The numbers that follow are not calculations or measurements: all are machine-learned estimates of what the specified method would give. Some random noise has been added.

The ML-r2SCAN segregation energy (negative when the best interface site is more stable than a site inside the semiconductor) for a single Ti interstitial at the V (bcc)/Si(110) interface (remark: an idealized interface) is about -2.0 eV.
The ML-r2SCAN data give the segregation energy per atom (most stable interface position minus a position inside the semiconductor) for a single Co interstitial at the interface of Si(110) with an overlayer of ZrC (remark: an idealized interface) as about -2.4 eV.
At the ML-r2SCAN level, the interfacial segregation energy (energy at the preferred interface site, taking the semiconductor interior as zero) for the Fe_i defect in the interfacial region of EuSi2/Si(110) (remark: an idealized interface) is -3.4 eV.
ML-r2SCAN predicts the interface segregation energy (lowest-energy interface site minus semiconductor bulk site) for an interface between Li (bcc) and Ge(110) containing an interstitial Cl atom (remark: an idealized interface) to be -4.68 eV.
For H at an interstitial site at the TaC/Si(110) interface (remark: an idealized interface), the interface segregation energy (lowest-energy interface site minus semiconductor bulk site) at the ML-r2SCAN level of theory is about -1.4 eV.
Within the ML-r2SCAN approximation, the bulk-to-interface segregation energy for a single Ru interstitial located at the Si(001)/Eu (bcc) boundary (remark: an idealized interface) takes the value -5.2 eV.
The ML-r2SCAN value of the energy of segregation (dopant at the optimal interface site minus dopant in the semiconductor) for an interface between Ni3Ge and Si(110) containing the Na_i defect (remark: an idealized interface) is -1.9 eV.
The ML-r2SCAN functional places the solute segregation energy (energy with the dopant at its preferred interface site less that with it in the semiconductor) for Mg on a host lattice site at the Eu (bcc)/Ge(001) interface (remark: an idealized interface) at about -1.6 eV.
Density functional theory with ML-r2SCAN puts the segregation energy (best interface site versus semiconductor bulk, negative values favour pile-up) for the amorphous Ho2Si2O7/Si(001) interface with a substitutional P atom (remark: an idealized interface; a learned potential made the glass) at -0.66 eV.
Evaluating the segregation energy per atom (most stable interface position minus a position inside the semiconductor) for Mn at an interstitial site at the SiGe(110) face beneath a layer of Hf2Cu (remark: an idealized interface) with ML-r2SCAN gives -2.18 eV.
